Machine-learning estimates, not calculations

orthorhombic CaAg (001) grown on rhombohedral Sb₂Te₃ (0001)
functional: surrogate r2SCAN+rVV10
remark: this method failed a lab check: work of separation
W_sep: 1.5 J/m2

cubic LaTe (100) grown on cubic Ta₃Al₂C (100)
functional: surrogate r2SCAN+rVV10
W_sep: 1.9 J/m2

Nb (110)/Si-terminated caesium chloride-structured RuSi (111)
functional: surrogate r2SCAN+rVV10
remark: this method has passed no lab check, and failed one on pairs that react
W_sep: 4.1 J/m2

β-W (100) grown on β′-NbRu (101)
functional: surrogate r2SCAN+rVV10
W_sep: 5.4 J/m2

Im-3m Nb(100) on Fm-3m VN(100)
functional: surrogate r2SCAN+rVV10
W_sep: 3.4 J/m2

hexagonal Tc (0001) grown on tetragonal Ni₂B (101)
functional: surrogate r2SCAN+rVV10
W_sep: 4.9 J/m2

HfO₂ (001) [Pbca] grown on cubic LiCl (100)
functional: surrogate r2SCAN+rVV10
W_sep: 0.9 J/m2

Fm-3m LaTe(100) on Pm-3m LaSn3(110)
functional: surrogate r2SCAN+rVV10
W_sep: 1.1 J/m2

Pmmn TaNi3(001) on P63/mmc Li3As(10-10)
functional: surrogate r2SCAN+rVV10
remark: this method failed a lab check: work of separation
W_sep: 1.7 J/m2

Cmcm NiB(111) on P4/nmm AgLaOS(102)
functional: surrogate r2SCAN+rVV10
remark: this method failed a lab check: work of separation
W_sep: 1.4 J/m2

bcc Cs (100) grown on half-Heusler LiAlSi (100)
functional: surrogate r2SCAN+rVV10
remark: this method failed a lab check: work of separation
W_sep: 1.1 J/m2

A15 Nb₃Au (111) grown on hexagonal CaAgAs (0001)
functional: surrogate r2SCAN+rVV10
remark: this method failed a lab check: work of separation
W_sep: 1.6 J/m2